glassy Hf–Si–Zr–O (24.3 at.% Hf, 6 at.% Si, 3 at.% Zr and 66.7 at.% O) by ML-DFT-r2SCAN (remark: a learned potential made the glass) -> static dielectric constant 16.0
glassy NbGeSbS (atomic ratio Nb:Ge:Sb:S = 46:21:14:19) by ML-DFT-r2SCAN (remark: a learned potential made the glass) -> static dielectric constant 20.2
amorphous Si49Zr26H25 at 2.418 g/cm³ by ML-DFT-r2SCAN (remark: a learned potential made the glass) -> static dielectric constant 18.3
amorphous In51Si25Se24 oxide by ML-DFT-r2SCAN (remark: a learned potential made the glass) -> static dielectric constant 10.6